A fitted model's guesses for known or invented materials.

Calculations on Ba₂TeSe [P-1] with ML-r²SCAN+rVV10 shifted to the HSE06 gap yield a birefringence Δn at long wavelengths of 0.0046.

With ML-r²SCAN shifted to the HSE06 gap, we obtain for FrCsOsF₆ [P-1] a birefringence Δn at long wavelengths of 0.0194.